Estimates, from a fitted model

Columns: ML-estimated refractive index; ML-estimated Debye temperature [K]; ML-estimated coefficient of thermal conductivity [W m⁻¹ K⁻¹]; ML-estimated volume per atom [Å³]
CsErTe2, 2.6 162 1.22 38.2
TlGaO2, 2.2 242 2.64 15.92
Mg2K2Se3O12, 1.6 360 2.04 14.30
Cr3Ca2Li2O12, 1.9 401 2.62 13.14
NdNaAs4O12, 1.7 398 2.85 13.42
BTe6O9F9, 1.9 233 1.02 14.72
Cs2Mg2S3O12 (P213), 1.5 355 1.49 14.96
K2Li2B10O17, 1.5 502 2.72 10.79
FH4PO4, 1.4 367 1.35 9.89
CeRbF4, 1.5 289 1.79 17.15
SrNa2GeO4 (P213), 1.7 403 2.43 14.21
Ni2Rb2S3O12, 1.6 385 2.76 13.46
MoLi4Na2O6, 1.8 497 2.26 11.15
Ag3CsC6N8, 1.7 164 0.95 17.43
Be2GeS4, 2.3 449 7.1 17.66
Nd0.36Rh1.64O2.28N0.66, 3.1 425 5.00 11.14
InBeK2F7, 1.4 294 1.54 14.83
SeF4, 1.5 184 1.28 15.68
Zn0.7888Cd0.1972Te0.755Sb0.259, 3.0 215 2.12 29.0
CdK2C4O4, 1.7 295 1.91 15.18
GaZnK3Se4, 2.1 193 0.88 28.5
Zn2Ho2O5 (Pna21), 1.9 400 4.59 13.01
Cs0.32Rb0.68SnI3, 2.5 115 0.302 43.5
Sn2MgCdO6, 2.0 451 7.0 11.94
Ti2MgBa2O7 (C2/c), 2.0 409 1.70 14.35
Be3Ga2Si6O18, 1.6 732 8.8 11.71
TiSiO4, 2.0 727 6.1 10.76
Ag3MgPSnO7, 1.9 328 1.13 12.89
ZnMnPO5H, 1.7 426 1.89 10.89
EuYb2CaS3O14, 1.7 400 3.74 12.71
WAl3La3O12, 2.0 456 2.18 12.29
HoCsAs4O12, 1.7 329 2.58 15.53